Machine-learning estimates, not calculations

Task: estimate the ML-HSE06 result for Lu_Hf–Na_Hf in monoclinic HfO2 in P21/c (remark: shallow levels aren't counted).
Answer: transition level above valence band (0/-1) 0.87 eV

Q: What does ML-HSE06 give for Al_C–Mg_Si in 4H-SiC in P63mc (remark: shallow levels aren't counted)?
A: The transition level above valence band (+2/+1) is 0.38 eV.

Q: What does ML-HSE06 give for Na_Ga–Sn_Ga in wurtzite GaN (remark: shallow levels aren't counted)?
A: The transition level above valence band (0/-1) is 0.76 eV.

Task: estimate the ML-predicted r2SCAN result for diffusion of interstitial helium in Al2O3 in R-3c (corundum, q=+2).
Answer: migration barrier 3.06 eV